Surrogate-model predictions

{"compound": "CoF2(100) covered by HgCdTe2(001) [zincblende (100)]", "method": "surrogate r2SCAN+rVV10", "interfacial work of separation [J/m2]": 0.4}
{"compound": "hexagonal Si3N4(10-10) covered by Bi4Se3(0001)", "method": "surrogate r2SCAN+rVV10", "remark": "this method failed a lab check: work of separation", "interfacial work of separation [J/m2]": 0.97}